Estimated by a model fitted to DFT

Compound  Symmetry  Case  Functional  Remark  Result
wurtzite AlN  P63mc  C on N's site next to interstitial N  ML-predicted HSE06  -  E_b (positive means attraction) for neutral pair from neutral constituents 2.75 eV
3C-SiC  F-43m  Sc on Si's site next to interstitial O  ML-estimated HSE06  shallow levels aren't counted  (1+/0) donor level above the valence band 0.49 eV
Si  Fd-3m  Co migration by the interstitial mechanism, diamond-cubic, charge +2  ML-r²SCAN  -  migration barrier 0.62 eV
baddeleyite (zirconia)  -  selenium substituting for oxygen complexed with interstitial nitrogen  ML-predicted HSE06  -  E_b (positive means attraction) for Se_O^{0} + N_i^{2-} ⇌ (Se_O–N_i)^{2-} 0.16 eV